Estimated by a model fitted to DFT

## polar orthorhombic HfO2, P substituting for O beside Be replacing a Hf atom
ML-HSE06 results
remark: shallow levels aren't counted
ε(+3/+1) above the valence band maximum: 2.7 eV